Task: estimate the ML-r2SCAN+rVV10 result for the CuAu(101)/LaInO3(100) (orthorhombic perovskite structure) interface (remark: this method failed a lab check).
Answer: interfacial work of separation 1.22 J/m²